{"compound": "SrCaBiFeO6", "space_group": "F-43m, #216", "method": "ML-r²SCAN+U", "estimated a_V (lowest direct gap) [eV]": -3.6}
{"compound": "SrPdO(TeO4)", "space_group": "P2_1/m, #11", "method": "ML-r²SCAN", "estimated a_V (lowest direct gap) [eV]": 0.3}